Task: estimate the ML-r2SCAN+rVV10 result for Ca$_{0.68}$Sn$_{0.28}$In$_{0.04}$O$_{1.3}$ glass (remark: a learned potential made the glass).
Answer: density ρ 4.25 g/cc

Q: What does ML-r2SCAN+rVV10 give for Hf$_{0.54}$Zr$_{0.27}$Al$_{0.19}$O$_{1.905}$ glass (remark: a learned potential made the glass)?
A: The density ρ is 7.45 g/cc.

Q: What does ML-r2SCAN+rVV10 give for amorphous Al39Y34Hf18La9 oxide (remark: a learned potential made the glass)?
A: The density ρ is 5.51 g/cc.

Task: estimate the ML-r2SCAN+rVV10 result for Zn$_{0.37}$In$_{0.28}$Sn$_{0.21}$Al$_{0.14}$O$_{1.42}$ glass (remark: a learned potential made the glass).
Answer: density ρ 5.97 g/cc

Task: estimate the ML-r2SCAN+rVV10 result for Al$_{0.35}$Si$_{0.33}$Y$_{0.32}$O$_{1.665}$ glass (remark: a learned potential made the glass).
Answer: density ρ 3.61 g/cc

Task: estimate the ML-r2SCAN+rVV10 result for amorphous As15Te47Se18S20 (remark: a learned potential made the glass).
Answer: density ρ 4.79 g/cc

Q: What does ML-DFT-r2SCAN give for Fe$_{0.59}$Mo$_{0.09}$B$_{0.16}$P$_{0.16}$ glass (remark: a learned potential made the glass)?
A: The density ρ is 7.17 g/cc.

Q: What does ML-r2SCAN+rVV10 give for As$_{0.51}$S$_{0.49}$ glass (remark: a learned potential made the glass)?
A: The density ρ is 3.39 g/cc.